Estimates, from a fitted model

Columns: ML-estimated bulk modulus [GPa]; ML-estimated average atomic volume [Å³/atom]; ML-estimated thermal conductivity [W/mK]; ML-estimated Debye temperature [K]
Ti3Sn | 110 17.93 8.5 297
FeSiTe3 | 33 26.9 1.88 187
YW3B | 220 16.02 21.5 344
Ti0.876Fe1.8183Mo0.21As0.0957 | 190 12.89 6.8 478
PrCr2 | 75 18.92 5.6 222
Ni0.01Rh0.99 | 270 13.76 145 494